# A fitted model's guesses (not simulated directly)

crystal	symmetry	case	functional	remark	result
non-crystalline GaSiTeSe (atomic ratio Ga:Si:Te:Se = 18:30:12:40)	-	-	ML-r2SCAN+D3	a learned potential made the glass	formation energy per atom -0.29 eV atom⁻¹
Cu₁₄MgSn	Amm2, no. 38	-	ML-r²SCAN	-	plasma frequency ωp 6.10 eV
monoclinic SrBi₂O₄(100)/monoclinic BiSe₂(100)	-	-	ML-r2SCAN+rVV10 with HSE06 band edges	-	VBM of SrBi₂O₄ relative to BiSe₂ -0.97 eV
Hf2CoSn2	P-4m2	(001) surface	an ML model of the study of adsorption in HSE06 (starting from r2SCAN's structures)	-	HSE06 adsorption energy of S -1.90 eV
BaCdSe₂	Pnma, no. 62	-	ML-r2SCAN+rVV10	-	hole effective mass mh* 0.87 m_e
non-crystalline B₁₆.₅Al₁₃.₈Si₈.₁O₆₁.₆	-	-	ML-r2SCAN+rVV10	a learned potential made the glass	formation energy per atom -2.84 eV atom⁻¹
BrPuSe₄	C2/c, no. 15	-	ML-r2SCAN+rVV10	-	electron effective mass 5.5 m_e
Ag₄AlBi₃Ca₃S₁₂Sr	C2/c, no. 15	temp. 300 K	ML-r2SCAN+rVV10	-	lattice thermal conductivity κl in the absence of isotopic disorder 0.64 W m⁻¹ K⁻¹
Y4Sc8MoPd4Rh3	P21/m	-	ML-r²SCAN	-	modulus of rigidity 27.2 GPa
Pb(110)/single-layer BiOCl contact	-	-	ML-r2SCAN+rVV10 with HSE06 band edges	this method failed a lab check	Schottky barrier Φn -0.34 eV
Ge₃Ir₂La₃	Cmcm, no. 63	-	ML-r²SCAN	-	ΔEf -0.92 eV atom⁻¹
Mg(101̄0)/single-layer antimonene contact	-	-	ML-r2SCAN+rVV10	-	unrelaxed W_sep 0.63 J m⁻²